Surrogate-model predictions

Task: estimate the estimated HSE06 result for interstitial Mn beside Ag in place of one Hf atom in baddeleyite-type HfO2 (remark: shallow levels aren't counted).
Answer: location of ε(+1/0) above the valence band edge 2.13 eV

Task: estimate the estimated HSE06 result for Mg on Al's site next to interstitial Mn in alpha-Al2O3 in R-3c (remark: shallow levels aren't counted).
Answer: transition level for 0/-1 relative to the VBM 5.89 eV